Estimates for ideal, clean interfaces

Q: What does ML-estimated r2SCAN+rVV10 give for P6₃/mmc PtSn(101̄1) covered by P4₂/mnm CoGa₃(100)?
A: The interfacial work of separation is 2.67 J/m².